Output of a DFT surrogate for materials that may not exist (not simulated directly)

Ag₃In₁₂AlAs₆S₁₂ (space group P4̄m2), temperature: 300; ML-r2SCAN+rVV10; mean lattice thermal conductivity with one isotope of each element at 300 K by the Boltzmann equation in r2SCAN 1.33 W/(m K)